Estimates, from a fitted model

For each compound: ML-estimated formation energy [eV/at.]; ML-estimated highest phonon frequency [cm⁻¹]; ML-estimated Debye temperature θ_D [K]; ML-estimated heat conductivity [W/(m K)]
Zr5Ge4 (zirconium germanide), -0.95, 302, 379, 10.2
Li4Zr2TiC4O16, -2.43, 1489, 504, 2.75
Fe2Ag6Pd2N4O17, -0.53, 1205, 221, 0.90
Mg(NH3)2Br2, -0.80, 2780, 285, 1.86
NaSc5B8, -0.81, 764, 808, 31.5
AuOF, -0.51, 675, 229, 5.4
CaH4N2, -0.58, 3793, 448, 6.4
ON3, 0.37, 2245, 206, 2.79
CaTm3Ti3Bi7, -0.67, 224, 178, 3.37
Fe2.98O3.84S0.16, -1.59, 706, 473, 3.76
intermetallic Ti4Sn, -0.30, 274, 346, 3.88
La2Nb6O19 (lanthanum niobium oxide), -3.10, 914, 497, 1.71
SnMgO3 (tin magnesium oxide), -2.44, 666, 565, 11.5
Li6PrSb3 (lithium praseodymium antimonide), -0.83, 373, 308, 1.82
NdTi2Fe5O13 (neodymium titanium iron oxide), -2.42, 756, 554, 3.71
Tl2Ca2Te3O12, -1.69, 755, 306, 2.10
Al2InFe, -0.17, 383, 400, 7.3
boron selenide (B2Se3), -0.23, 903, 204, 8.7
europium oxyfluoride (EuOF), -3.81, 453, 358, 4.62
GdCo0.8Zn0.2O2.968, -2.62, 660, 428, 3.49
intermetallic GdFe, -0.05, 199, 241, 10.2
K2MoI6 (potassium molybdenum iodide), -0.89, 226, 109, 0.66
LaTeBr, -2.01, 174, 201, 0.99
intermetallic Co51Ca14 (P6/m), -0.03, 297, 311, 16.3